Machine-learning estimates, not calculations

wurtzite GaN in P6_3mc, complex formed by S substituting for N and a N monovacancy
functional: surrogate DFT-HSE06
pair binding energy for S(N)^{1+} + V(N)^{0} ⇌ (S(N)–V(N))^{1+} (> 0 is attractive): 0.42 eV

ferroelectric orthorhombic HfO2, complex formed by In substituting for Hf and Mn in an interstitial position
functional: ML-estimated DFT-HSE06
pair binding energy for neutral defects (> 0 is attractive): 3.48 eV

4H-SiC in P6_3mc, complex formed by Cl substituting for C and N in an interstitial position
functional: ML-estimated DFT-HSE06
pair binding energy for neutral defects (> 0 is attractive): 2.24 eV

w-AlN, complex formed by Br substituting for N and Mn substituting for Al
functional: surrogate DFT-HSE06
remark: shallow levels aren't counted
transition level ε(2+/1+) measured from the VBM: 1.21 eV

theta-Al2O3 in C2/m, complex formed by Fe in an interstitial position and H in an interstitial position
functional: surrogate DFT-HSE06
pair binding energy for neutral defects (> 0 is attractive): 2.39 eV

wurtzite ZnO in P6_3mc, As–vacancy pair moving on the O sublattice, -1 charge state
functional: surrogate DFT-r2SCAN
migration barrier: 2.84 eV

C in Fd-3m, complex formed by Ge at a substitutional site and Pt at a substitutional site
functional: surrogate DFT-HSE06
remark: shallow levels aren't counted
transition level ε(1-/2-) measured from the VBM: 4.39 eV

rutile GeO2, complex formed by C substituting for O and Y substituting for Ge
functional: ML-estimated DFT-HSE06
pair binding energy for C(O)^{0} + Y(Ge)^{1-} ⇌ (C(O)–Y(Ge))^{1-} (> 0 is attractive): -0.19 eV

diamond cubic Si in Fd-3m, Ba on Si's site next to Ni on Si's site
functional: surrogate DFT-HSE06
pair binding energy for neutral defects (> 0 is attractive): 2.01 eV

tetragonal SnO, complex formed by Si substituting for Sn and Y substituting for Sn
functional: surrogate DFT-HSE06
pair binding energy for n-type limit, E_F = E_c (> 0 is attractive): 0.18 eV

HfZrO4 in Pc, Fe on Zr's site next to interstitial H, an ordered alloy
functional: ML-estimated DFT-HSE06
remark: shallow levels aren't counted
transition level ε(2+/1+) measured from the VBM: 0.63 eV

α-quartz SiO2, complex formed by P substituting for O and Y substituting for Si
functional: ML-estimated DFT-HSE06
pair binding energy for P(O)^{1+} + Y(Si)^{1+} ⇌ (P(O)–Y(Si))^{2+} (> 0 is attractive): 4.88 eV

hexagonal BN, complex formed by As substituting for B and Ga substituting for B
functional: ML-DFT-HSE06
pair binding energy for n-type limit, E_F = E_c (> 0 is attractive): 0.34 eV

rock-salt MgO in Fm-3m, interstitial Cl diffusion, +1 charge state
functional: estimated DFT-r2SCAN
migration barrier: 1.43 eV

baddeleyite (ZrO2), complex formed by Cr in an interstitial position and H in an interstitial position
functional: ML-predicted DFT-HSE06
pair binding energy for Cr(i)^{1+} + H(i)^{1+} ⇌ (Cr(i)–H(i))^{2+} (> 0 is attractive): -0.06 eV